Within an ML model of a calculation of effective masses (r²SCAN on HSE06's structure, without spin-orbit coupling), RbC3O3 (space group C2/m) is found to have a direction-averaged hole mass of 2.54 m₀.
Within ML-r²SCAN+rVV10, C2H5N4O3PZn (space group P2_1/c) is found to have a hole effective mass m_h* of 7.8 m₀.
C4H5N3S (space group P2_1/c) was studied in ML-r²SCAN+rVV10, where its hole effective mass m_h* equals 5.9 m₀.
C8H26O4Pt2 (space group P-1) was studied in ML-r²SCAN+rVV10, where its hole effective mass m_h* equals 13.4 m₀.
Within ML-r²SCAN, Li5TiAlSiO8 (space group C2) is found to have a hole effective mass m_h* of 3.7 m₀.
K3Mn2H9 (space group R-3c) was studied in ML-r²SCAN, where its hole effective mass m_h* equals 16.4 m₀.
CH5NaO6P2 (space group P2_1/c) was studied in ML-r²SCAN+rVV10, averaged at 300 K, where its direction-averaged hole mass equals 18.5 m₀.
Within ML-r²SCAN+rVV10, Pb2SiS4 (space group P3) is found to have a hole effective mass m_h* of 1.40 m₀.
SrReO4 (space group I41/a) was studied in ML-r²SCAN, where its hole effective mass m_h* equals 10.9 m₀.
Within ML-r²SCAN+rVV10, C7H4N3OCs (space group P-1) is found to have a hole effective mass m_h* of 9.8 m₀.
Within ML-r²SCAN, RaIn2P2 (space group P6_3/mmc) is found to have a hole effective mass m_h* of 0.194 m₀.
Within ML-r²SCAN+rVV10, averaged at 300 K, C14S4F8 (space group P2_1/c) is found to have a direction-averaged hole mass of 4.1 m₀.
Y8Po7TeH8 (space group P-6m2) was studied in ML-r²SCAN, where its hole effective mass m_h* equals 0.51 m₀.
CsNbWN4 (space group R-3m) was studied in ML-HSE06 with spin-orbit coupling where it matters, averaged at 300 K, over all directions, where its avg. m_h* at the HSE06 level equals 1.02 m₀.
Na2Nb2(V2O7)3 (space group P6_3/m) was studied in ML-r²SCAN, where its hole effective mass m_h* equals 6.7 m₀.
Within ML-r²SCAN+rVV10, Cs2HfCl2F4 (space group C2/m) is found to have a hole effective mass m_h* of 6.4 m₀.
CaZrSiO5 (space group C2/c) was studied in ML-r²SCAN, where its hole effective mass m_h* equals 2.54 m₀.
Within ML-r²SCAN, Ac2ZrN2Se2 (space group I4/mmm) is found to have a hole effective mass m_h* of 0.46 m₀.
LiScMo3O11 (space group C2) was studied in ML-r²SCAN, where its hole effective mass m_h* equals 5.6 m₀.
BaPbCrO4 (space group P2_1/m) was studied in ML-r²SCAN+U, where its hole effective mass m_h* equals 5.6 m₀.
β-Ni2P2O7 was studied in ML-r²SCAN, without spin-orbit coupling, averaged at 300 K, over all directions, where its direction-averaged hole mass equals 5.4 m₀.
Within ML-r²SCAN, InAl2YSe6 (space group P2_1) is found to have a hole effective mass m_h* of 1.76 m₀.
Within ML-r²SCAN+rVV10, K2Rb3Cl5 (space group Cm) is found to have a hole effective mass m_h* of 5.4 m₀.
Within ML-r²SCAN, Sr5Bi8As2O24 (space group C2/c) is found to have a hole effective mass m_h* of 5.9 m₀.